Machine-learning estimates for real and hypothetical materials:

rhombohedral LiPb(01$\bar{1}$2)/rock-salt KI(110) stack by ML-r²SCAN+rVV10 (remark: this method failed a lab check) => interfacial work of separation 0.3 J m-2
hexagonal Zr$_{5}$Ge$_{3}$(10$\bar{1}$0)/4H-CdBr$_{2}$(0001) [4H polytype] stack, coincidence cell 2 by ML-r²SCAN+rVV10 (remark: this method failed a lab check) => interfacial work of separation 1.1 J m-2